Learned estimates of DFT results for known or invented materials (not simulated directly):

Crystal; Symmetry; Case; Functional; Remark; E_form (EF at midgap) [eV]
PdSiTe₃; No. 12; Na in an interstitial position (Naᵢ), in the growth limit that most favours this defect; ML-r2SCAN with HSE06 band edges; further charges may be stable; 0.63